Source of all values: a machine-learned model estimating the named method's output, not calculations or measurements. Some random noise has been added.

The impurity-modified work of separation for Ag(111) on MoB(112) (α-MoB structure) with 0.75 ML of C where the two meet (remark: this method has passed no lab check, and failed one on pairs that react), according to surrogate r2SCAN+rVV10, is 1.4 J/m2.
The pair binding energy that surrogate HSE06 assigns to a pair of adjacent defects in β-Ga2O3 comprising substitutional Si on the Ga site and the Br-on-O substitution (remark: all defects neutral) is -0.36 eV.
As for a pair of adjacent defects in wurtzite ZnO comprising a single Cu atom replacing Zn and Sr occupying one Zn site, the pair dissociation energy (energy needed to split the neutral pair into isolated neutral defects) with surrogate HSE06 comes out at 1.05 eV.
Surrogate HSE06 association energy (energy released on pairing, with all species neutral) for the Te-on-O substitution adjacent to the Cd_La substitutional defect in La2O3: 1.8 eV.
Evaluating the dopant segregation energy (best interface site relative to the semiconductor interior, negative if the interface is preferred) for C occupying one Si site located at the Si(111)/IrGa boundary (remark: an idealized interface) with surrogate r2SCAN gives -0.5 eV.
The value we adopt for the surrogate HSE06 neutral binding energy (referenced to the two isolated neutral defects, positive if pairing is favoured) of a complex of the Mo-on-Ga substitution and the Ni interstitial at nearest-neighbour separation in GaSb is 0.6 eV.
With the surrogate HSE06 functional, the defect binding energy (pair and separate parts all uncharged, positive means bound) for the Fe_Ge substitutional defect with Cr substituting for Si as its nearest neighbour in SiGe (F-43m) works out to 1.98 eV.
Question: For the Cr(110)/matlockite-type LaOBr(001) stack with Mg at a dose of 6.8e14 cm^-2 between the layers (remark: not checked against measurements), what is the relaxed interfacial work of separation in surrogate r2SCAN? Answer: 0.33 J/m2.
With surrogate HSE06, the neutral-pair binding energy (positive when the pair is more stable than its separate neutral parts) for crystalline InGaZnO4, with Ga and Zn ordered in rows containing an interstitial Zn atom and one Cd atom in place of a host Zn atom as nearest neighbours is 0.68 eV.
Next is calcium hexaboride-type YB6(111) coated with K(110), with a sheet density of 1.2e15 S atoms per cm² at the boundary (remark: this method has passed no lab check, and failed one on pairs that react), where surrogate r2SCAN+rVV10 puts the work of separation at 0.9 J/m².
Next is interstitial C at the interface of Si(001) with an overlayer of BaSi6 (remark: an idealized interface), where surrogate r2SCAN puts the dopant segregation energy (positive if the dopant prefers the semiconductor interior to every interface site) at -2.74 eV.
Evaluating the interfacial work of separation for In(101) on N-ended Ta2N(-12-11) (ε-Fe2N structure) with S at 7.8 atoms per nm² trapped beneath the film (remark: not checked against measurements) with surrogate r2SCAN gives 0.0 J/m2.
Estimated film-substrate work of separation (including relaxation, with the impurity remaining on the surface where it is more stable) for the TiAl(101)/tetragonal zirconia-type HfO2(001) boundary decorated with H at 3.9 atoms per nm² (remark: not checked against measurements) (surrogate r2SCAN): about 1.1 J/m2.
The surrogate HSE06 data give the binding energy (neutral pair relative to its separate neutral parts, positive if bound) for a single Ag interstitial immediately neighbouring Zr at a site normally held by Si in silicon as 1.84 eV.
With surrogate HSE06, the binding energy (energy released when two neutral defects form a neutral pair) for one Mo atom in an interstitial position and an interstitial B atom on neighbouring sites in wurtzite GaN is 1.6 eV.
Surrogate HSE06 | the defect in germanium made by adding Mn at an interstitial site to a monovacancy with three In substituted in its first shell (remark: all defects neutral) | interstitial-to-cluster binding energy | about 2.2 eV
Evaluating the best-site segregation energy (interface minus semiconductor interior) for a single Mn interstitial located at the Si(110)/Sc2Pt (relaxed from COD 2106085) boundary (remark: an idealized interface) with surrogate r2SCAN gives about -1.75 eV.
Turning to an extra Au atom between lattice sites in the first coordination shell of an interstitial Nb atom in La2O3, the surrogate HSE06 association energy (energy released on pairing, with all species neutral) amounts to 3.6 eV.
